About these data: all values are estimated by a machine-learned model of the named method and are neither calculated nor measured. Some random noise has been added.

[ML-predicted r2SCAN] The interfacial work of separation for a film of Cu(111) on Ru-ended RuSi(111) (caesium chloride structure) with 8.8e14 N atoms per square centimetre at the interface (remark: not checked against measurements) is 1.7 J/m².
For the nearest-neighbour configuration of Y on the Be sublattice and Zn at an interstitial site in wurtzite BeO, the ML-predicted HSE06 binding energy (separated minus paired, all defects neutral) is -0.7 eV.
Going by ML-predicted HSE06, the neutral-pair binding energy for a complex of As at a site normally held by Se and an adsorbed Ni atom at nearest-neighbour separation in monolayer WSe2 should be about 2.1 eV.
[ML-predicted r2SCAN] The segregation energy (negative when the best interface site is more stable than a site inside the semiconductor) for substitutional Al on the Si site placed at the HfRu-on-Si(110) interface (remark: an idealized interface) is -1.8 eV.
Note that the ML-predicted HSE06 binding energy (energy released when two neutral defects form a neutral pair) for an interstitial Cu atom in the first coordination shell of S on the Ge sublattice in SiGe, ordered as zinc blende (the real alloy is random) is 1.26 eV.
Within the ML-predicted HSE06 approximation, the binding energy (drop in energy from two distant neutral defects to one neutral pair) for interstitial Al next to B occupying one Y site in bixbyite Y2O3 takes the value about 3.4 eV.
For one Sb atom in place of a host Si atom at the boundary between Si(001) and a film of Lu5Si3 (remark: an idealized interface), we find the ML-predicted r2SCAN segregation energy (negative when the best interface site is more stable than a site inside the semiconductor) to be -0.8 eV.
Within ML-predicted r2SCAN, the work of separation after relaxation for the In(101)/TiSi(210) (FeB structure) interface with C at 4.8 atoms per nm² (remark: not checked against measurements) comes to 1.2 J/m2.
With the ML-predicted HSE06 functional, the neutral-pair binding energy for a single Br atom replacing S in the first coordination shell of interstitial Mo in MoS2 (P63/mmc) works out to 0.40 eV.
The ML-predicted r2SCAN result for the impurity-modified work of separation of an interface holding C at an areal density of 3.6 nm^-2 between Cr(110) and lithium niobate-type LiTaO3(10-10) (remark: not checked against measurements) is about 1.2 J/m².
Evaluating the pair binding energy (energy of the isolated neutral defects minus that of the neutral pair) for the 1NN complex of one Ru atom adsorbed on the sheet with the Te-on-S substitution in monolayer MoS2 with ML-predicted HSE06 gives about 0.2 eV.
